Output of a DFT surrogate for possibly hypothetical materials (not simulated directly):

When the (001) BaYPt2 surface [P4/mmm] is calculated with ML-r2SCAN+rVV10, the surface energy is 0.7 J/m².
We ran ML-r²SCAN on a-Si0.82Li0.18O1.346N0.256 (remark: a learned potential made the glass) and found that its static dielectric constant is 5.3.
We ran ML-r2SCAN+rVV10 on a-Al60Se21Te19 (remark: a learned potential made the glass) and found that its formation energy is -0.4 eV/atom.
When BaCuInS3 [Cmcm] is calculated with ML-r²SCAN, the electronic permittivity is 7.3.